Estimated by a model fitted to DFT

Q: What does estimated HSE06 give for diffusion of Si-site I via Si vacancies in 3C-SiC in F-43m (charge state -1)?
A: The migration barrier is 4.82 eV.